Estimated by a model fitted to DFT

According to ML-predicted r2SCAN+rVV10, Nb(100)/SiTe2(0001) has an interface separation energy of 3.31 J/m2.

According to ML-predicted r2SCAN+rVV10, Cu(111)/Nb3Au(100) has an interface separation energy of 3.61 J/m2.

According to ML-predicted r2SCAN+rVV10, CaNb2O4(100)/CoAl2O4(100) has an interface separation energy of 1.8 J/m2.

At the ML-predicted r2SCAN+rVV10 level, MgGeAs2(110)/Li2S(110) shows an interface separation energy of 1.05 J/m2.

According to ML-predicted r2SCAN+rVV10, ScRh3(100)/VTc(100) has an interface separation energy of 5.75 J/m2.

At the ML-predicted r2SCAN+rVV10 level, DyCl3(010)/Pb2O3(10-1) shows an interface separation energy of 0.3 J/m2.

At the ML-predicted r2SCAN+rVV10 level, NbSi2(0001)/PbSe(111) (remark: this method failed a lab check: work of separation) shows an interface separation energy of 0.94 J/m2.

According to ML-predicted r2SCAN+rVV10, YSi(010)/SrHfO3(001) (remark: this method failed a lab check: work of separation) has an interface separation energy of 1.41 J/m2.

At the ML-predicted r2SCAN+rVV10 level, P4/nmm HfSiS(001) on P63mc GaN(10-10) (remark: this method failed a lab check: work of separation) shows an interface separation energy of 0.5 J/m2.

At the ML-predicted r2SCAN+rVV10 level, NiSi2(110)/BiI3(01-12) (remark: this method failed a lab check: work of separation) shows an interface separation energy of 0.45 J/m2.

According to ML-predicted r2SCAN+rVV10, Ba2CaWO6(101)/cubic CdS(110) has an interface separation energy of 0.89 J/m2.

According to ML-predicted r2SCAN+rVV10, ScPO4(110)/CoF2(101) has an interface separation energy of 1.08 J/m2.

At the ML-predicted r2SCAN+rVV10 level, the interface between Y(0001) and NbC(001) (remark: this method has passed no lab check, and failed one on pairs that react) shows a work of interfacial separation per unit area of 2.86 J/m2.

At the ML-predicted r2SCAN+rVV10 level, InNbO4(010)/Cs2P3(001) shows an interface separation energy of 0.32 J/m2.

According to ML-predicted r2SCAN+rVV10, I-43d Cu15Si4(110) on Fm-3m Rb2S(110) (remark: this method failed a lab check: work of separation) has an interface separation energy of 0.92 J/m2.

At the ML-predicted r2SCAN+rVV10 level, TiH2(112)/CdF2(110) (remark: this method failed a lab check: work of separation) shows an interface separation energy of 1.73 J/m2.